Estimates for ideal, clean interfaces

compound; functional; remark; work of separation W_sep [J/m^2]
AlInAs2(100) [zincblende (110)]/LaInO3(001) interface; ML-estimated r2SCAN+rVV10; -; 1.98
CuInS2(101)/ZnCN2(110) interface; ML-estimated r2SCAN+rVV10; -; 0.94
TiO2(100) [P42/mnm]/AgAlTe2(110) interface; ML-estimated r2SCAN+rVV10; -; 0.7
Pd(100)/BiTaO4(010) interface; ML-estimated r2SCAN+rVV10; this method failed a lab check: work of separation; 0.82
Fm-3m Yb(111) on Fm-3m BaS(100); ML-estimated r2SCAN+rVV10; this method failed a lab check: work of separation; 0.75
Ta(110)/Si(111) interface; ML-estimated r2SCAN+rVV10; this method failed a lab check: work of separation; 3.96
R-3m Bi3Se4(0001) on Pm-3m NdZn(110); ML-estimated r2SCAN+rVV10; -; 2.1
Nb2Se3(10-1)/MgAl2O4(110) interface; ML-estimated r2SCAN+rVV10; this method failed a lab check: work of separation; 0.62